Formula; Space group; Case; Theory; Remark; Result
BeLiN; P21/c; N-site S, in the growth limit that most favours this defect; ML-r2SCAN with HSE06 band edges; further charges may be stable; formation energy with Fermi level in mid gap 1.95 eV
palladium sulfide; P42/m; H interstitial; an ML model of the study of a defect (r2SCAN, against HSE06's band edges); further charges may be stable; defect's formation energy in mid-gap, under the growth that favours it 0.31 eV
yttrium orthovanadate; I41/a; Y-site Cu; an ML model of the study of a defect (r2SCAN, against HSE06's band edges); further charges may be stable; defect's formation energy in mid-gap, under the growth that favours it 1.73 eV
InSb; P63mc; In vacancy, in the growth that favours it most; ML-r2SCAN+rVV10 with HSE06 band edges; further charges may be stable; formation energy with Fermi level in mid gap 2.01 eV
Be4LiP3; R-3m; Li-site Eu, in the growth limit that most favours this defect; ML-r2SCAN+rVV10 with HSE06 band edges; further charges may be stable; formation energy with Fermi level in mid gap 1.27 eV
CdMg2S2Se; Cmc21; Sb interstitial; an ML model of the study of a defect (r2SCAN+rVV10, against HSE06's band edges); further charges may be stable; defect's formation energy in mid-gap, under the growth that favours it 2.73 eV
AgB2LiS6Sr2; P21/c; Ag-on-S antisite defect, in the growth limit that most favours this defect; ML-r2SCAN+rVV10 with HSE06 band edges; further charges may be stable; formation energy with Fermi level in mid gap 2.65 eV
K2HfO3; I4/mmm; Br on O's site, in the growth that favours it most; ML-r2SCAN with HSE06 band edges; further charges may be stable; formation energy with Fermi level in mid gap 0.99 eV